ML-r2SCAN+rVV10 gives amorphous As33Sb18Se49 (remark: a learned potential made the glass) a formation energy per atom (E_form) of -0.06 eV atom⁻¹.

ML-r²SCAN gives amorphous W-Sc (19 at.% Sc, balance W) (remark: a learned potential made the glass) a formation energy per atom (E_form) of 0.39 eV atom⁻¹.

ML-r2SCAN+rVV10 predicts that amorphous Se-Hf-P (17 at.% Hf and 15 at.% P, balance Se) (remark: a learned potential made the glass) has a formation energy per atom (E_form) of -0.61 eV atom⁻¹.

ML-r2SCAN+rVV10 gives amorphous N54Ti39B7 oxynitride with 35% N (remark: a learned potential made the glass) a formation energy per atom (E_form) of -1.76 eV atom⁻¹.

ML-r2SCAN+rVV10 gives amorphous Sr-As-Si (26 at.% As and 17 at.% Si, balance Sr) (remark: a learned potential made the glass) a formation energy per atom (E_form) of -0.80 eV atom⁻¹.

ML-r2SCAN+rVV10 predicts that amorphous Hf48Zr23Si16Ta13 oxide (remark: a learned potential made the glass) has a formation energy per atom (E_form) of -3.47 eV atom⁻¹.

ML-r2SCAN+rVV10 gives amorphous HfAlON (20.7 at.% Hf, 20.7 at.% Al, 31.1 at.% O and 27.6 at.% N) (remark: a learned potential made the glass) a formation energy per atom (E_form) of -2.52 eV atom⁻¹.

ML-r2SCAN+rVV10 gives amorphous Se-Sb-Ge-Te (21 at.% Sb, 20 at.% Ge and 7 at.% Te, balance Se) (remark: a learned potential made the glass) a formation energy per atom (E_form) of -0.15 eV atom⁻¹.

ML-r2SCAN+rVV10 gives amorphous Ni64Ti22Zr14 oxide (remark: a learned potential made the glass) a formation energy per atom (E_form) of -2.45 eV atom⁻¹.

ML-r2SCAN+rVV10 gives amorphous Ge90Al10 oxide (remark: a learned potential made the glass) a formation energy per atom (E_form) of -1.83 eV atom⁻¹.

ML-r2SCAN+rVV10 predicts that amorphous C:H (36 at.% H, ρ = 2.240 g/cm³) (remark: a learned potential made the glass) has a formation energy per atom (E_form) of 0.26 eV atom⁻¹.

ML-r2SCAN+rVV10 gives amorphous C74Si17H9 at 2.715 g/cm³ (remark: a learned potential made the glass) a formation energy per atom (E_form) of 0.48 eV atom⁻¹.

ML-r2SCAN+rVV10 gives amorphous Se-Te-P (11 at.% Te and 5 at.% P, balance Se) (remark: a learned potential made the glass) a formation energy per atom (E_form) of 0.10 eV atom⁻¹.

ML-r2SCAN+rVV10 gives amorphous Al70Mg30 oxynitride with 10% N (remark: a learned potential made the glass) a formation energy per atom (E_form) of -2.94 eV atom⁻¹.

ML-r2SCAN+rVV10 predicts that amorphous O-Zn-Y-N (20 at.% Zn, 20 at.% Y and 6 at.% N, balance O, ρ = 2.914 g/cm³) (remark: a learned potential made the glass) has a formation energy per atom (E_form) of -2.36 eV atom⁻¹.

ML-r²SCAN gives amorphous Ta-Au-Ti (33 at.% Au and 4 at.% Ti, balance Ta) (remark: a learned potential made the glass) a formation energy per atom (E_form) of 0.05 eV atom⁻¹.

ML-r2SCAN+rVV10 predicts that amorphous Ge-Te-Sb (34 at.% Te and 25 at.% Sb, balance Ge) (remark: a learned potential made the glass) has a formation energy per atom (E_form) of 0.10 eV atom⁻¹.

ML-r2SCAN+rVV10 predicts that amorphous boron lanthanum oxide (B₀.₅₂La₀.₄₈O₁.₅) (remark: a learned potential made the glass) has a formation energy per atom (E_form) of -3.25 eV atom⁻¹.

ML-r2SCAN+rVV10 gives amorphous S-Ge-Te (16 at.% Ge and 12 at.% Te, balance S) (remark: a learned potential made the glass) a formation energy per atom (E_form) of -0.07 eV atom⁻¹.

ML-r2SCAN+rVV10 predicts that amorphous Si66Ca34 oxynitride with 56% N (remark: a learned potential made the glass) has a formation energy per atom (E_form) of -2.06 eV atom⁻¹.

ML-r2SCAN+rVV10 gives amorphous In-Se-Te (28 at.% Se and 25 at.% Te, balance In) (remark: a learned potential made the glass) a formation energy per atom (E_form) of -0.42 eV atom⁻¹.

ML-r2SCAN+rVV10 predicts that amorphous As12Ge7Se81 (remark: a learned potential made the glass) has a formation energy per atom (E_form) of -0.01 eV atom⁻¹.

ML-r2SCAN+rVV10 predicts that amorphous indium zinc aluminum oxide (Zn/(In+Zn+Al) = 0.38, Al/(In+Zn+Al) = 0.14) (remark: a learned potential made the glass) has a formation energy per atom (E_form) of -1.91 eV atom⁻¹.

ML-r2SCAN+rVV10 predicts that amorphous Si44Te43Al13 oxide (remark: a learned potential made the glass) has a formation energy per atom (E_form) of -2.16 eV atom⁻¹.

ML-r2SCAN+rVV10 gives amorphous In43Na38Ba19 oxide (remark: a learned potential made the glass) a formation energy per atom (E_form) of -1.99 eV atom⁻¹.

ML-r2SCAN+rVV10 gives amorphous indium tin lutetium oxide (Sn/(In+Sn+Lu) = 0.36, Lu/(In+Sn+Lu) = 0.18) (remark: a learned potential made the glass) a formation energy per atom (E_form) of -2.10 eV atom⁻¹.

ML-r2SCAN+rVV10 predicts that amorphous zirconium aluminum tin oxide (Al/(Zr+Al+Sn) = 0.14, Sn/(Zr+Al+Sn) = 0.12) (remark: a learned potential made the glass) has a formation energy per atom (E_form) of -3.37 eV atom⁻¹.

ML-r2SCAN+rVV10 predicts that amorphous zirconium calcium magnesium oxide (Ca/(Zr+Ca+Mg) = 0.24, Mg/(Zr+Ca+Mg) = 0.05) (remark: a learned potential made the glass) has a formation energy per atom (E_form) of -3.58 eV atom⁻¹.

ML-r2SCAN+rVV10 predicts that amorphous Te-Si-S (38 at.% Si and 20 at.% S, balance Te) (remark: a learned potential made the glass) has a formation energy per atom (E_form) of -0.14 eV atom⁻¹.

ML-r2SCAN+rVV10 gives amorphous indium silicon oxide (Si/(In+Si) = 0.36) (remark: a learned potential made the glass) a formation energy per atom (E_form) of -2.24 eV atom⁻¹.

ML-r2SCAN+rVV10 predicts that amorphous Te97Al3 oxynitride with 38% N (remark: a learned potential made the glass) has a formation energy per atom (E_form) of -0.71 eV atom⁻¹.

ML-r2SCAN+rVV10 gives amorphous Sn-In-Te-S (21 at.% In, 20 at.% Te and 17 at.% S, balance Sn) (remark: a learned potential made the glass) a formation energy per atom (E_form) of -0.15 eV atom⁻¹.